Predictions of a model fitted to DFT (not first-principles results).

When the (01-1) surface of KInSnO$_{3}$ (space group #2) is calculated with ML-r2SCAN meta-GGA, the VBM depth below vacuum is 4.2 eV.
We ran ML-r2SCAN meta-GGA on the (001) surface of Sm2Ti2O7 (space group P21) (remark: 4f levels left out) and found that its VBM depth below vacuum is 6.7 eV.